1. Y₀.₅La₀.₅AlO₃/silver antimonate interface, pseudomorphic on NdScO₃(001): an ML model of a dielectric-dependent hybrid + SOC (remark: this method failed a lab check) conduction band offset Ec(AgSbO₃) − Ec(La₀.₅Y₀.₅AlO₃) -4.04 eV
2. β-Al0.5In0.5GaO3/β-Al0.75In0.25GaO3 on β-AlGaO3(001): an ML model of a dielectric-dependent hybrid + SOC (remark: this method failed a lab check) conduction band offset Ec(β-Al₀.₇₅In₀.₂₅GaO₃) − Ec(β-Al₀.₅In₀.₅GaO₃) 0.56 eV
3. La0.5Bi0.5InO3/KNbO3 on K0.5Ag0.5Ta0.25Sb0.75O3(001): an ML model of a dielectric-dependent hybrid + SOC (remark: this method failed a lab check) conduction band offset Ec(KNbO₃) − Ec(La₀.₅Bi₀.₅InO₃) -1.87 eV
4. β-Al0.5In0.25Ga1.25O3/β-AlGaO3 on β-Al1.25In0.25Ga0.5O3(−201): an ML model of a dielectric-dependent hybrid + SOC (remark: this method failed a lab check) conduction band offset Ec(β-AlGaO₃) − Ec(β-Al₀.₅In₀.₂₅Ga₁.₂₅O₃) 0.59 eV
5. calcium stannate/KNb₀.₅Ta₀.₅O₃ interface, pseudomorphic on Ca₀.₅Pb₀.₅Zr₀.₅Ge₀.₅O₃(001): an ML model of a dielectric-dependent hybrid + SOC (remark: this method failed a lab check) conduction band offset Ec(KTa₀.₅Nb₀.₅O₃) − Ec(CaSnO₃) -0.97 eV
6. lanthanum scandate/lead zirconate interface, pseudomorphic on Ba₀.₅Pb₀.₅Hf₀.₇₅Ge₀.₂₅O₃(001): an ML model of a dielectric-dependent hybrid + SOC (remark: this method failed a lab check) conduction band offset Ec(PbZrO₃) − Ec(LaScO₃) -1.92 eV
7. SrTi₀.₅Zr₀.₅O₃/lead metastannate interface, pseudomorphic on K₀.₅Na₀.₅NbO₃(001): an ML model of a dielectric-dependent hybrid + SOC (remark: this method failed a lab check) conduction band offset Ec(PbSnO₃) − Ec(SrZr₀.₅Ti₀.₅O₃) -0.71 eV
8. β-AlIn0.25Ga0.75O3/β-Al1.5In0.5O3 on β-Al0.75In0.25GaO3(−201): an ML model of a dielectric-dependent hybrid + SOC (remark: this method failed a lab check) conduction band offset Ec(β-Al₁.₅In₀.₅O₃) − Ec(β-AlIn₀.₂₅Ga₀.₇₅O₃) 0.38 eV
9. KSb₀.₇₅Nb₀.₂₅O₃/PbGe₀.₅Ti₀.₅O₃ interface, pseudomorphic on SrTiO₃(001): an ML model of a dielectric-dependent hybrid + SOC (remark: this method failed a lab check) conduction band offset Ec(PbTi₀.₅Ge₀.₅O₃) − Ec(KNb₀.₂₅Sb₀.₇₅O₃) 1.20 eV
10. β-Ga₁.₇₅In₀.₂₅O₃/β-In₀.₅Al₀.₅GaO₃ interface, pseudomorphic on β-Al₀.₂₅In₀.₂₅Ga₁.₅O₃(010): an ML model of a dielectric-dependent hybrid + SOC (remark: this method failed a lab check) conduction band offset Ec(β-Al₀.₅In₀.₅GaO₃) − Ec(β-In₀.₂₅Ga₁.₇₅O₃) 0.14 eV
11. PbHf0.25Ti0.75O3/CaHfO3 on SrTiO3(001): an ML model of a dielectric-dependent hybrid + SOC (remark: this method failed a lab check) conduction band offset Ec(CaHfO₃) − Ec(PbHf₀.₂₅Ti₀.₇₅O₃) 2.91 eV
12. lanthanum scandate/K₀.₅Na₀.₅Ta₀.₅Nb₀.₅O₃ interface, pseudomorphic on SrTiO₃(001): an ML model of a dielectric-dependent hybrid + SOC (remark: this method failed a lab check) conduction band offset Ec(K₀.₅Na₀.₅Ta₀.₅Nb₀.₅O₃) − Ec(LaScO₃) -2.92 eV
13. lead hafnate/strontium titanate interface, pseudomorphic on SrTiO₃(001): an ML model of a dielectric-dependent hybrid + SOC (remark: this method failed a lab check) conduction band offset Ec(SrTiO₃) − Ec(PbHfO₃) -0.28 eV
14. KSbO3/SrSnO3 on SrTiO3(001): an ML model of a dielectric-dependent hybrid + SOC (remark: this method failed a lab check) conduction band offset Ec(SrSnO₃) − Ec(KSbO₃) 3.14 eV
15. SrGeO3/LaAl0.25Ga0.75O3 on SrTiO3(001): an ML model of a dielectric-dependent hybrid + SOC (remark: this method failed a lab check) conduction band offset Ec(LaAl₀.₂₅Ga₀.₇₅O₃) − Ec(SrGeO₃) 3.47 eV
16. β-AlGaO3/β-AlIn0.5Ga0.5O3 on β-In0.25Ga1.75O3(010): an ML model of a dielectric-dependent hybrid + SOC (remark: this method failed a lab check) conduction band offset Ec(β-AlIn₀.₅Ga₀.₅O₃) − Ec(β-AlGaO₃) -0.91 eV
17. LaAl0.75Sc0.25O3/KTaO3 on PbSnO3(001): an ML model of a dielectric-dependent hybrid + SOC (remark: this method failed a lab check) conduction band offset Ec(KTaO₃) − Ec(LaAl₀.₇₅Sc₀.₂₅O₃) -2.19 eV
18. PbHfO3/SrZrO3 on SrTiO3(001): an ML model of a dielectric-dependent hybrid + SOC (remark: this method failed a lab check) conduction band offset Ec(SrZrO₃) − Ec(PbHfO₃) 1.49 eV
19. LaSc₀.₅Ga₀.₅O₃/calcium zirconate interface, pseudomorphic on SrTiO₃(001): an ML model of a dielectric-dependent hybrid + SOC (remark: this method failed a lab check) conduction band offset Ec(CaZrO₃) − Ec(LaGa₀.₅Sc₀.₅O₃) -0.91 eV
20. calcium zirconate/strontium stannate interface, pseudomorphic on SrTiO₃(001): an ML model of a dielectric-dependent hybrid + SOC (remark: this method failed a lab check) conduction band offset Ec(SrSnO₃) − Ec(CaZrO₃) -1.93 eV
21. KSb₀.₇₅Ta₀.₂₅O₃/Sr₀.₅Ba₀.₅ZrO₃ interface, pseudomorphic on KTa₀.₇₅Sb₀.₂₅O₃(001): an ML model of a dielectric-dependent hybrid + SOC (remark: this method failed a lab check) conduction band offset Ec(Ba₀.₅Sr₀.₅ZrO₃) − Ec(KTa₀.₂₅Sb₀.₇₅O₃) 2.84 eV
22. β-Al₁.₂₅In₀.₅Ga₀.₂₅O₃/β-Al₀.₇₅In₀.₅Ga₀.₇₅O₃ interface, pseudomorphic on β-AlIn₀.₂₅Ga₀.₇₅O₃(−201): an ML model of a dielectric-dependent hybrid + SOC (remark: this method failed a lab check) conduction band offset Ec(β-Al₀.₇₅In₀.₅Ga₀.₇₅O₃) − Ec(β-Al₁.₂₅In₀.₅Ga₀.₂₅O₃) -0.43 eV
23. KTaO3/LaAl0.5Y0.5O3 on PbZrO3(001): an ML model of a dielectric-dependent hybrid + SOC (remark: this method failed a lab check) conduction band offset Ec(LaAl₀.₅Y₀.₅O₃) − Ec(KTaO₃) 2.82 eV
24. barium stannate/strontium zirconate interface, pseudomorphic on BaSnO₃(001): an ML model of a dielectric-dependent hybrid + SOC (remark: this method failed a lab check) conduction band offset Ec(SrZrO₃) − Ec(BaSnO₃) 2.89 eV
25. SrSn₀.₇₅Hf₀.₂₅O₃/lanthanum scandate interface, pseudomorphic on K₀.₅Ag₀.₅NbO₃(001): an ML model of a dielectric-dependent hybrid + SOC (remark: this method failed a lab check) conduction band offset Ec(LaScO₃) − Ec(SrHf₀.₂₅Sn₀.₇₅O₃) 1.40 eV
26. β-Al0.25In0.25Ga1.5O3/β-Al1.5In0.5O3 on β-Al0.75Ga1.25O3(010): an ML model of a dielectric-dependent hybrid + SOC (remark: this method failed a lab check) conduction band offset Ec(β-Al₁.₅In₀.₅O₃) − Ec(β-Al₀.₂₅In₀.₂₅Ga₁.₅O₃) 0.82 eV
27. K₀.₅Ag₀.₅Nb₀.₇₅Sb₀.₂₅O₃/calcium zirconate interface, pseudomorphic on LaScO₃(001): an ML model of a dielectric-dependent hybrid + SOC (remark: this method failed a lab check) conduction band offset Ec(CaZrO₃) − Ec(K₀.₅Ag₀.₅Nb₀.₇₅Sb₀.₂₅O₃) 2.66 eV
28. β-In0.25Ga1.75O3/β-Al1.5Ga0.5O3 on β-AlGaO3(−201): an ML model of a dielectric-dependent hybrid + SOC (remark: this method failed a lab check) conduction band offset Ec(β-Al₁.₅Ga₀.₅O₃) − Ec(β-In₀.₂₅Ga₁.₇₅O₃) 1.39 eV
29. β-Ga₁.₅In₀.₅O₃/β-Al₀.₂₅In₀.₅Ga₁.₂₅O₃ interface, pseudomorphic on β-Ga₂O₃(010): an ML model of a dielectric-dependent hybrid + SOC (remark: this method failed a lab check) conduction band offset Ec(β-Al₀.₂₅In₀.₅Ga₁.₂₅O₃) − Ec(β-In₀.₅Ga₁.₅O₃) 0.20 eV
30. PbSn0.5Ti0.5O3/YAl0.5Lu0.5O3 on SrTiO3(001): an ML model of a dielectric-dependent hybrid + SOC (remark: this method failed a lab check) conduction band offset Ec(YAl₀.₅Lu₀.₅O₃) − Ec(PbSn₀.₅Ti₀.₅O₃) 3.16 eV
31. silver niobate/PbGe₀.₇₅Hf₀.₂₅O₃ interface, pseudomorphic on KNb₀.₂₅Sb₀.₇₅O₃(001): an ML model of a dielectric-dependent hybrid + SOC (remark: this method failed a lab check) conduction band offset Ec(PbHf₀.₂₅Ge₀.₇₅O₃) − Ec(AgNbO₃) 0.80 eV
32. KSb₀.₂₅Nb₀.₇₅O₃/potassium tantalate interface, pseudomorphic on KNbO₃(001): an ML model of a dielectric-dependent hybrid + SOC (remark: this method failed a lab check) conduction band offset Ec(KTaO₃) − Ec(KNb₀.₇₅Sb₀.₂₅O₃) 0.58 eV